# A fitted model's guesses for real and hypothetical materials (not calculations)

With ML-r²SCAN+rVV10 with HSE06 band edges, we obtain for the cubic BaS (100)/cubic GaAs (100) interface, lattice match 2 a valence offset (film less substrate) of -1.88 eV. With ML-r²SCAN+rVV10 with HSE06 band edges, we obtain for the rhombohedral B (11-20)/monoclinic As$_{2}$Te$_{3}$ (201) interface a valence offset (film less substrate) of 0.39 eV. With ML-r²SCAN+rVV10 with HSE06 band edges, we obtain for the orthorhombic SrCO$_{3}$ (101)/tetragonal LaSF (001) interface, lattice match 3 a valence offset (film less substrate) of -1.17 eV. With ML-r²SCAN+rVV10 with HSE06 band edges, we obtain for the monoclinic Ag$_{2}$SiS$_{3}$ (001)/tetragonal ZnSnSb$_{2}$ (110) interface a valence offset (film less substrate) of -1.30 eV. Calculations on Ibam Ba2ZnBi2(010) on P42/mnm MnF2(110) with ML-r²SCAN+rVV10 with HSE06 band edges yield a valence offset (film less substrate) of 3.47 eV. Calculations on Fdd2 Sr3P4(100) on P-4m2 InGaAs2(100) [zincblende (110)] with ML-r²SCAN+rVV10 with HSE06 band edges yield a valence offset (film less substrate) of -0.26 eV. With ML-r²SCAN+rVV10 with HSE06 band edges, we obtain for the tetragonal ZnGa$_{2}$Te$_{4}$ (001)/monoclinic Y$_{2}$SiO$_{5}$ (20-1) interface a valence offset (film less substrate) of 3.27 eV. With ML-r²SCAN+rVV10 with HSE06 band edges, we obtain for C2/c LuNbO4(22-1) on P63mc ZnS(0001)A [4H polytype] a valence offset (film less substrate) of -1.84 eV.